Approximate values: calculated results with some random noise added.

The W_sep (unrelaxed) for a Ta3Co electrode on a-ZrO2 (remark: a learned potential made the glass), according to approximate r2SCAN, is 3.8 J m⁻².
Our approximate r2SCAN estimate of the W_sep (unrelaxed) for an YZr electrode on a-SiO2 (remark: a learned potential made the glass) is 2.23 J m⁻².
With exchange and correlation described by approximate r2SCAN, the W_sep (unrelaxed) for a CdSr electrode on a-Al2O3 (remark: a learned potential made the glass) is about 1.7 J m⁻².
Checked the approximate r2SCAN W_sep (unrelaxed) for a crystalline CrMo electrode on a-Al2O3, with 4.5 interfacial O atoms per nm² (remark: a learned potential made the glass) and got about 1.2 J m⁻².
Density functional theory with approximate r2SCAN puts the W_sep (unrelaxed) for a crystalline Ta3AlN4 electrode on a-HfO2, with 2 interfacial O atoms per nm² (remark: a learned potential made the glass) at about 2.96 J m⁻².
For reference, the approximate r2SCAN W_sep (unrelaxed) for a MnRe electrode on a-ZrO2 (remark: a learned potential made the glass) is about 3.1 J m⁻².
Approximate r2SCAN W_sep (unrelaxed) for a Ga3Si electrode on a-HfO2 (remark: a learned potential made the glass): 0.97 J m⁻².
The value we adopt for the approximate r2SCAN+rVV10 W_ad (unrelaxed) of the CoSi2(110)/single-layer MoSSe (S side down) junction is 0.91 J m⁻².
Here the W_sep (unrelaxed) for a BiMo electrode on a-Al2O3 (remark: a learned potential made the glass) is given by approximate r2SCAN as about 0.31 J m⁻².
Here the W_sep (unrelaxed) for a crystalline Nb3W electrode on a-HfO2, with 7 interfacial O atoms per nm² (remark: a learned potential made the glass) is given by approximate r2SCAN as about 3.46 J m⁻².
The approximate r2SCAN value of the W_sep (unrelaxed) for an IrSi3 electrode on a-HfO2 (remark: a learned potential made the glass) is about 1.94 J m⁻².
Evaluating the W_sep (unrelaxed) for a crystalline ZrN electrode on a-HfSiO4, with 2 interfacial O atoms per nm² (remark: a learned potential made the glass) with approximate r2SCAN gives 2.14 J m⁻².
Method: approximate r2SCAN+rVV10; property: W_ad (unrelaxed); structure: the Ir(100)/single-layer PdSe2 junction (remark: the sheet didn't stay whole); value: 3.85 J m⁻².
For a crystalline Zr3NbN4 electrode on a-Al2O3 (remark: a learned potential made the glass), the approximate r2SCAN W_sep (unrelaxed) is about 1.4 J m⁻².
In the case of a Pt3Y electrode on a-HfSiO4 (remark: a learned potential made the glass), the W_sep (unrelaxed) from approximate r2SCAN is 1.89 J m⁻².
According to approximate r2SCAN+rVV10, the W_ad (unrelaxed) for the Ni(111)/single-layer WSSe (Se side down) junction equals 0.69 J m⁻².
What does approximate r2SCAN+rVV10 give for the W_ad (unrelaxed) of monolayer InSe on Pt(110)? 1.51 J m⁻².
